At the ML-r2SCAN+rVV10 with HSE06 band edges level, Te on Sc's site in BiSc3Te6 (space group Cm) (remark: further charges may be stable) shows a charge-state transition level (+1/0) referenced to the VBM of 0.32 eV.
At the ML-DFT (r2SCAN) level, O2 Tb2 Te1 (011) (space group #71) (remark: 4f levels left out) shows an ionization energy of 4.67 eV.
At the ML-r2SCANh level, Cs2 F6 Rb1 Y1 (space group #225) shows a static k value of 8.5.
According to ML-r2SCAN+rVV10, Ag1 Br1 (331) (space group #225) has an ionization energy of 5.99 eV.
At the ML-HSE06+SOC level, the HgMgTe (Hg content 56.25%)/Cd0.3125Mg0.6875S0.1875Te0.8125 heterojunction (substrate: CdTe(110)) (remark: this method failed a lab check) shows a CBM of Cd0.3125Mg0.6875S0.1875Te0.8125 relative to Hg0.5625Mg0.4375Te of 0.58 eV.
At the ML-DFT (r2SCAN) level, the (010) surface of Li3ZnMo5N10 (space group C2221) shows a specific surface energy of 1.02 J m⁻².
At the ML-DFT (r2SCAN) level, LaSi on CdS(10-10) shows an energy per unit interface area of -1.63 J m⁻².
At the ML-DFT (r2SCAN) level, neutral V(B) in B2 Cr1 Ga5 Pd2 (space group #127) (boron-rich environment) shows an E_form of -0.06 eV.
At the ML-DFT (r2SCAN) level, (Cs,C)Ox-inserted amorphous SiO2/HfO2 (inserted cations: 75% Cs, 25% C) (remark: a learned potential made the glass; this method failed a lab check; the HfO2 is largely crystalline) shows a ΔVT of -1.973 V.
At the ML-r2SCAN+rVV10 level, orthorhombic CsAgCl2 (010) (from the bulk band edges) shows an ionization energy of 4.73 eV.
At the ML-r2SCAN+rVV10 with HSE06 band edges level, Ni3P (100)/CaS (100), coincidence cell 2 (remark: this method failed a lab check) shows an electron injection barrier of 1.20 eV.
According to ML-r2SCAN+rVV10 with HSE06 band edges, MoTe2 monolayer in contact with TiSe2 (remark: this method failed a lab check) has an electron injection barrier of 1.38 eV.